Surrogate-model predictions

| Formula | Case | Theory | Remark | (2+/3+) charge transition level above the VBM [eV] |
|---|---|---|---|---|
| 4H-SiC | Y–N complex (Y(C)–N(i)) | ML-estimated hybrid DFT (HSE06) | shallow levels aren't counted | 0.17 |